| Formula | Space group | System | Functional | Remark | Result |
|---|---|---|---|---|---|
| F-43m AlAs(110) on Pm-3m Sr3BiN(110) | - | - | ML-r²SCAN+rVV10 with HSE06 band edges | - | valence band lineup (AlAs measured from Sr3BiN) -1.7 eV |
| tetragonal TiTa4W5 | P4/mmm, #123 | (1 0 1)-oriented surface | ML-r²SCAN+rVV10 | - | work function φ 4.1 eV |
| YTaO4 (010) with a Sb (0001) overlayer | - | - | ML-r²SCAN+rVV10 | this method failed a lab check | W_sep 0.3 J/m² |
| triclinic C14H8Br5O3PS | P-1, #2 | - | ML-r²SCAN+rVV10 | - | hole effective mass 7 m0 |
| rhombohedral Ca4TiTcGa2 | R-3m, #166 | - | ML-r2SCAN meta-GGA | - | bulk elastic modulus 43 GPa |
| orthorhombic CsFeSe2 | Pca21, #29 | - | ML-r2SCAN meta-GGA | - | ε_elec from r2SCAN 5.6 |
| Hf2Pt9Ge | P4/mmm | (112) surface | ML-r2SCAN meta-GGA | - | work function φ 5.1 eV |
| Chevrel-phase lanthanum molybdenum sulfide | - | - | ML-HSE06 hybrid DFT | - | predicted VBM–CBM gap 0.0 eV |
| Ni2GeO4 | P4322 | interstitial O | ML-r²SCAN with HSE06 band edges | further charges may be stable | transition level ε(0/-1) measured from the VBM 2.9 eV |
| junction between KNbO3 and Pb0.5Ba0.5TiO3 on SrTiO3(001) | - | - | an ML model of a dielectric-dependent hybrid with spin–orbit coupling | this method failed a lab check | valence band lineup (KNbO3 measured from Ba0.5Pb0.5TiO3) -1.0 eV |
| trigonal Ba5ZnS6O12 | P-3m1, #164 | (10-12)-oriented surface | ML-r2SCAN meta-GGA | - | IP 4.5 eV |
| orthorhombic Al6Pt5 | Immm, #71 | (1 1 0)-oriented surface | ML-r²SCAN+rVV10 | - | work function φ 4.6 eV |
| orthorhombic LuBiS3 | Pnma, #62 | - | ML-r²SCAN+rVV10 | - | modulus of rigidity 27 GPa |
| Sr3Al2O6 | R-3m | at 300 K | ML-r²SCAN+U | - | lattice contribution to thermal conductivity in the isotopically pure limit 2.3 W/m·K |
| rhombohedral MgCdTe2 | R3m, #160 | silver in an interstitial position (Ag_i) | an ML model of the study of a defect (r²SCAN, against HSE06's band edges) | further charges may be stable | E_form (mid-gap Fermi level, growth conditions favoring the defect) 0.8 eV |
| Nb | Im-3m | dilute Hf solute | ML-r2SCAN meta-GGA | - | enthalpy of solution from the pure element 0.3 eV |
| a-As44Se42Si14 | - | - | ML-r2SCAN meta-GGA | a learned potential made the glass | total dielectric constant (electronic + ionic) 9 |
| cubic Ni2MnSc | Fm-3m, #225 | - | ML-GGA-PBEsol | - | bulk elastic modulus 142 GPa |
| orthorhombic RaTa2O6 | Pnma, #62 | neutral tantalum-site vacancy (V_Ta), Ta-rich conditions | ML-r2SCAN meta-GGA | - | formation energy 15.3 eV |
| Nb6V3Cd3In4 | P-31m | - | ML-r2SCAN meta-GGA | - | modulus of rigidity 43 GPa |
| hexagonal antimony nitride (SbN) | P63mc, #186 | (10-10)-oriented surface | ML-BEEF-vdW, on RPBE's structures | - | energy of adsorption E_ad of nitrogen at the BEEF-vdW level 1.6 eV |
| orthorhombic Ca27Po2S25 | Immm, #71 | - | ML-r2SCAN meta-GGA | - | formation energy -2.4 eV per atom |
| amorphous P65C31Cu4 at 3.125 g/cm³ | - | - | ML-r²SCAN+rVV10 | a learned potential made the glass | E-modulus 256 GPa |
| orthorhombic Ga6Co5Zn | Cmmm, #65 | - | ML-r2SCAN meta-GGA | - | plasma frequency 4.1 eV |
| BeGeN2 | Pna21 | - | ML-r²SCAN+rVV10 | - | isotopically pure average lattice thermal conductivity at 300 K (r2SCAN, BTE) 83 W/m·K |
| TaMg–a-HfO2 interface | - | - | ML-r2SCAN meta-GGA | a learned potential made the glass | ideal work of separation with unrelaxed surfaces 2.0 J/m² |
| a-Sb42Se38As20 | - | - | ML-r2SCAN meta-GGA | a learned potential made the glass | total dielectric constant (electronic + ionic) 29 |
| o-MgB12C2 | - | neutral boron-site vacancy (V_B), B-rich conditions | ML-r2SCAN meta-GGA | - | formation energy 3.8 eV |
| tetragonal BaRu2Al2 | I4/mmm, #139 | neutral ruthenium-site vacancy (V_Ru), Ru-rich conditions | ML-r2SCAN meta-GGA | - | formation energy 1.1 eV |
| monoclinic LiSiTaO5 | C2/c, #15 | (1 1 0)-oriented surface | ML-r2SCAN meta-GGA | - | IP 7.4 eV |
| Y3Sn2SbS8 | C2/c | - | ML-r²SCAN+rVV10 | - | static dielectric constant 35 |
| PbSn3Te4 | Pm-3m | Te and Pb on each other's sites, charge: 0 | ML-r2SCAN meta-GGA | - | formation energy of a close antisite pair 1.6 eV |